Approximate values: calculated results with some random noise added.

Here the binding energy (positive if they attract) (Sr_Hf(-2) + v_O(0) → Sr_Hf–v_O(-2)) for strontium substituting for hafnium complexed with a vacant oxygen site in HZO (Pc, no. 7, an ordered alloy) is given by approximate PBE0 as about 0.3 eV.
If you need the binding energy (positive if they attract) (Fermi level at the conduction band's bottom) for C on O's site next to Si on Zr's site in monoclinic ZrO2 (P21/c) (remark: some electrons of Si_Zr(-2) may be the host's own), approximate HSE06 hybrid DFT gives 0.31 eV.
The approximate PBE0 prediction for the binding energy (positive if they attract) (Cl_O(0) + H_i(-1) → Cl_O–H_i(-1)) of chlorine substituting for oxygen complexed with the hydrogen interstitial in monoclinic zirconia is 0.12 eV.
Approximate PBE0 predicts the binding energy (positive if they attract) (C_Al(-1) + v_Al(-3) → C_Al–v_Al(-4)) for C on Al's site next to a vacancy of Al in α-Al2O3 (R-3c) (remark: C_Al–v_Al(-4) may not be converged; v_Al can rearrange into a lower defect) to be -0.41 eV.
Modelling tin substituting for germanium complexed with the oxygen interstitial in zincblende SiGe (F$\bar{4}$3m, no. 216, an ordered alloy) (remark: Sn_Ge–O_i(0) can rearrange into a lower defect; Sn_Ge(0) can rearrange into a lower defect) with approximate HSE06 hybrid DFT, one finds that the binding energy (positive if they attract) (Sn_Ge(0) + O_i(0) → Sn_Ge–O_i(0)) is -0.11 eV.
Checked the approximate r2SCAN meta-GGA binding energy (positive if they attract) (Sc_Hf(-1) + Ta_Hf(-5) → Sc_Hf–Ta_Hf(-6)) for Sc on Hf's site next to Ta on Hf's site in HfO2 (Pca21) (remark: some electrons of Sc_Hf–Ta_Hf(-6) may be the host's own; Sc_Hf–Ta_Hf(-6) may not be converged; some electrons of Ta_Hf(-5) may be the host's own; Ta_Hf(-5) may not be converged) and got about -0.62 eV.
Method: approximate HSE06 hybrid DFT; property: binding energy (positive if they attract) (Fermi level at the valence band's top); structure: carbon substituting for nitrogen complexed with a vacant nitrogen site in h-boron nitride (remark: C_N–v_N(+2) has rearranged away from the named sites); value: 0.71 eV.
Within the approximate r2SCAN meta-GGA approximation, the binding energy (positive if they attract) (C_N(0) + Zr_Al(+1) → C_N–Zr_Al(+1)) for carbon substituting for nitrogen complexed with zirconium substituting for aluminum in aluminum nitride takes the value about 0.50 eV.
Approximate PBE0 predicts the binding energy (positive if they attract) (B_Mg(0) + B_Mg(0) → B_Mg–B_Mg(0)) for B on Mg's site next to B on Mg's site in MgO (Fm-3m) to be about 4.60 eV.
Property: binding energy (positive if they attract) (Fermi level at the conduction band's bottom); system: sulfur substituting for phosphorus complexed with tin substituting for indium in indium phosphide; approximate HSE06 hybrid DFT value: about -0.41 eV.
Approximate PBE0 binding energy (positive if they attract) (F_O(+1) + N_O(-1) → F_O–N_O(0)) for fluorine substituting for oxygen complexed with nitrogen substituting for oxygen in corundum (alumina): 0.6 eV.
The approximate HSE06 hybrid DFT binding energy (positive if they attract) (F_O(+1) + Y_Sn(+1) + 2 e⁻ → F_O–Y_Sn(0)) for fluorine substituting for oxygen complexed with yttrium substituting for tin in alpha-tin monoxide (P4/nmm, no. 129) (remark: F_O–Y_Sn(0) has rearranged away from the named sites) is about 0.90 eV.
Modelling B on Ga's site next to a vacancy of As in zinc-blende GaAs (F-43m) (remark: B_Ga–v_As can rearrange into a lower defect; v_As can rearrange into a lower defect) with approximate HSE06 hybrid DFT, one finds that the binding energy (positive if they attract) (Fermi level at mid-gap) is about 0.2 eV.
The value we adopt for the approximate HSE06 hybrid DFT binding energy (positive if they attract) (Si_Al(+1) + Si_Al(+1) → Si_Al–Si_Al(+2)) of silicon substituting for aluminum complexed with silicon substituting for aluminum in theta-alumina (C2/m, no. 12) is about -0.35 eV.
For the binding energy (positive if they attract) (Mg_B(0) + Mg_B(0) → Mg_B–Mg_B(0)) for Mg on B's site next to Mg on B's site in h-BN (P63/mmc) (remark: Mg_B–Mg_B can rearrange into a lower defect), the approximate r2SCAN meta-GGA value is about 1.86 eV.
For a system consisting of germanium substituting for lanthanum complexed with a vacant lanthanum site in hexagonal lanthanum oxide (remark: Ge_La–v_La can rearrange into a lower defect), the approximate r2SCAN meta-GGA binding energy (positive if they attract) (Ge_La(+1) + v_La(-3) → Ge_La–v_La(-2)) is 1.2 eV.
